Surrogate-model predictions

crystal	theory	remark	result
Cr (110) in contact with PdSi (011)	ML-r2SCAN+rVV10	this method has passed no lab check, and failed one on pairs that react	interfacial cleavage energy 3.28 J/m²
Fm-3m NaCl(100) on Fm-3m GeTe(100)	ML-r2SCAN+rVV10	-	work of separation (WoS) 0.2 J/m²
TmTl (111)/Nb2GaC (0001) interface	ML-r2SCAN+rVV10	-	work of separation (WoS) 3.08 J/m²
Fm-3m PbSe(110) on P-62m SrAs(10-10)	ML-r2SCAN+rVV10	-	work of separation (WoS) 0.91 J/m²
VB2 (10-12)/NdMg2 (110) interface	ML-r2SCAN+rVV10	-	work of separation (WoS) 3.28 J/m²
NbIr (101)/Li3As (0001) interface	ML-r2SCAN+rVV10	this method failed a lab check: work of separation	work of separation (WoS) 1.5 J/m²
Al5C3N (0001)/CaO (100) interface	ML-r2SCAN+rVV10	-	work of separation (WoS) 0.79 J/m²
F-43m TiCoSb(110) on F-43m ScNiSb(100)	ML-r2SCAN+rVV10	-	work of separation (WoS) 2.11 J/m²